Approximate values from a learned model for known or invented materials:

Calculations on a-Ge$_{15.8}$Zr$_{9.3}$P$_{7.1}$O$_{67.8}$ with ML-r2SCAN+rVV10 (remark: a learned potential made the glass) yield a mass per unit volume of 3.9 g/cm^3.

With ML-r2SCAN+rVV10, we obtain for a-Hf$_{18.9}$Zr$_{7.8}$Al$_{4.7}$Nb$_{2.4}$O$_{66.3}$ (remark: a learned potential made the glass) a mass per unit volume of 7.5 g/cm^3.

Calculations on amorphous Co67B22Hf11 with ML-r²SCAN (remark: a learned potential made the glass) yield a mass per unit volume of 9.6 g/cm^3.

Calculations on amorphous Ga70Sb30 oxide with ML-r2SCAN+rVV10 (remark: a learned potential made the glass) yield a mass per unit volume of 5.6 g/cm^3.

Calculations on CoAlP amorphous alloy (atomic ratio Co:Al:P = 53:16:31) with ML-r²SCAN (remark: a learned potential made the glass) yield a mass per unit volume of 6.4 g/cm^3.

Calculations on a-SiAsSe (atomic ratio Si:As:Se = 33:19:48) with ML-r2SCAN+rVV10 (remark: a learned potential made the glass) yield a mass per unit volume of 3.5 g/cm^3.

With ML-r2SCAN+rVV10, we obtain for amorphous In68Sn26Si6 oxide (remark: a learned potential made the glass) a mass per unit volume of 6.6 g/cm^3.

Calculations on amorphous Si85Hf15 oxide with ML-r2SCAN+rVV10 (remark: a learned potential made the glass) yield a mass per unit volume of 3.1 g/cm^3.

Calculations on a-Ge$_{17.4}$In$_{9.8}$Zn$_{8.7}$Ti$_{1.9}$O$_{62.1}$ with ML-r2SCAN+rVV10 (remark: a learned potential made the glass) yield a mass per unit volume of 5.3 g/cm^3.

With ML-r2SCAN+rVV10, we obtain for amorphous B46Al28Si26 oxynitride with 7% N (remark: a learned potential made the glass) a mass per unit volume of 2.2 g/cm^3.

With ML-r2SCAN+rVV10, we obtain for a-Al$_{27.8}$Zn$_{11}$La$_{3.4}$O$_{57.8}$ (remark: a learned potential made the glass) a mass per unit volume of 4.0 g/cm^3.

Calculations on a-SnTeS (atomic ratio Sn:Te:S = 9:68:23) with ML-r2SCAN+rVV10 (remark: a learned potential made the glass) yield a mass per unit volume of 5.2 g/cm^3.

Calculations on a-Si$_{13.4}$Ti$_{8.9}$Zn$_{8.6}$Al$_{6.3}$O$_{62.8}$ with ML-r2SCAN+rVV10 (remark: a learned potential made the glass) yield a mass per unit volume of 3.3 g/cm^3.

With ML-r2SCAN+rVV10, we obtain for a-In$_{19.9}$Zn$_{14.7}$W$_{5.2}$O$_{60.2}$ (remark: a learned potential made the glass) a mass per unit volume of 6.6 g/cm^3.

Calculations on a-GeSbSe (atomic ratio Ge:Sb:Se = 60:18:22) with ML-r2SCAN+rVV10 (remark: a learned potential made the glass) yield a mass per unit volume of 5.3 g/cm^3.

Calculations on a-Al–Si–O–N (31.1 at.% Al, 9.8 at.% Si, 44.3 at.% O and 14.8 at.% N) with ML-r2SCAN+rVV10 (remark: a learned potential made the glass) yield a mass per unit volume of 3.0 g/cm^3.

With ML-r²SCAN, we obtain for amorphous Si48P26B26 (remark: a learned potential made the glass) a mass per unit volume of 3.7 g/cm^3.

With ML-r2SCAN+rVV10, we obtain for a-Ta$_{17.6}$Hf$_{7.8}$Lu$_6$O$_{68.6}$ (remark: a learned potential made the glass) a mass per unit volume of 8.4 g/cm^3.

Calculations on a-InAsTe (atomic ratio In:As:Te = 32:24:44) with ML-r2SCAN+rVV10 (remark: a learned potential made the glass) yield a mass per unit volume of 5.7 g/cm^3.

Calculations on amorphous Hf81Ga19 oxide with ML-r2SCAN+rVV10 (remark: a learned potential made the glass) yield a mass per unit volume of 8.8 g/cm^3.

Calculations on amorphous Ge41Te52Se7 with ML-r2SCAN+rVV10 (remark: a learned potential made the glass) yield a mass per unit volume of 5.4 g/cm^3.

Calculations on FeNb amorphous alloy (atomic ratio Fe:Nb = 87:13) with ML-r²SCAN (remark: a learned potential made the glass) yield a mass per unit volume of 7.9 g/cm^3.

With ML-r²SCAN, we obtain for MoFeTaNb amorphous alloy (atomic ratio Mo:Fe:Ta:Nb = 57:18:16:9) (remark: a learned potential made the glass) a mass per unit volume of 10.7 g/cm^3.

With ML-r2SCAN+rVV10, we obtain for a-Si$_{17.4}$Al$_{17}$Hf$_{1.8}$O$_{63.8}$ (remark: a learned potential made the glass) a mass per unit volume of 2.9 g/cm^3.